# Properties predicted by machine learning for possibly hypothetical materials (not simulated directly)

We ran ML-r²SCAN+U shifted to the HSE06 gap on rhombohedral K2SrU2O7 in No. 146 and found that its onset of direct absorption at 10 per μm is 5.30 eV.
We ran ML-r²SCAN+rVV10 shifted to the HSE06 gap on Bi5Al3Cl12 in R-3c and found that its onset of direct absorption at 10 per μm is 2.71 eV.
When hexagonal Nd3MnAlO7 in No. 173 is calculated with ML-r²SCAN shifted to the HSE06 gap, the onset of direct absorption at 10 per μm is 5.15 eV.
We ran ML-r²SCAN+rVV10 shifted to the HSE06 gap on C28H36O2As4Si2 in P-1 and found that its onset of direct absorption at 10 per μm is 4.17 eV.
We ran ML-r²SCAN shifted to the HSE06 gap on Sn2NbAsP6O24 in R3 and found that its onset of direct absorption at 10 per μm is 4.90 eV.
We ran ML-r²SCAN+rVV10 shifted to the HSE06 gap on Na2RbYAs2 in Pnnm and found that its onset of direct absorption at 10 per μm is 2.56 eV.
When orthorhombic K2NaLuP2 in No. 72 is calculated with ML-r²SCAN+rVV10 shifted to the HSE06 gap, the onset of direct absorption at 10 per μm is 3.00 eV.
When RbGdF4 in P4/mmm is calculated with ML-r²SCAN shifted to the HSE06 gap, the onset of direct absorption at 10 per μm is 9.66 eV.